Estimates, from a fitted model

Columns: ML-estimated atomic volume [Å³]; ML-estimated melting point [K]
CuH10Ta6S2 = 9.95, 1224
Te2Pd3 = 19.78, 1207
Cd0.76Hg0.24Se = 28.3, 1341
Ho2Ag3Si2 = 19.24, 1593
Zr18Sc3NiC19 = 13.36, 2984
Cs2Na14Mn3O14 = 14.56, 1169
SrGaAu = 24.4, 1209
La3SiI3 = 36.3, 1376